Please note that all values here are machine-learned estimates of the indicated method's results, not actual calculations or measurements. Some random noise has been added.

Q: What is the ML-estimated r²SCAN+rVV10 relaxed work of separation (cost per unit area of detaching the film, with the impurity on the more favourable face) for the interface between Cu(001) and Mo₂C(111) containing 4.1 atoms of Cl per square nanometre (remark: this method has passed no lab check, and failed one on pairs that react)? A: 0.9 J m⁻².
The ML-estimated r²SCAN+rVV10 prediction for the interfacial work of separation of the Ag(111)/baddeleyite-structured HfO₂(001) boundary decorated with Cl at 6.9 atoms per nm² (remark: this method failed a lab check: a work of adhesion's change between two substrates) is 0.43 J m⁻².
The ML-estimated HSE06 data give the sequential binding energy (energy with which the preformed neutral cluster holds one further neutral interstitial) for an extra Cl atom between lattice sites trapped by the CV complex in diamond-cubic Ge (#227) as 2.8 eV.
For the binding energy of the complex for neutral pair from neutral constituents (> 0 is attractive) for a Cu interstitial defect complexed with a S interstitial defect in gallium phosphide, the ML-estimated HSE06 value is 1.2 eV.
For the vacancy-dopant cluster Sn2V in diamond cubic Si (Fd-3m) with interstitial Na attached (remark: all defects neutral), the ML-estimated HSE06 stepwise interstitial binding energy is 1.5 eV.
The entry for TiC(001) coated with Ag(001), with 2.7 Cr atoms per square nanometre at the boundary (remark: this method has passed no lab check, and failed one on pairs that react) records the ML-estimated r²SCAN+rVV10 work of adhesion (energy per area to part the interface into relaxed surfaces, leaving the impurity where the energy is lower) as 1.7 J m⁻².
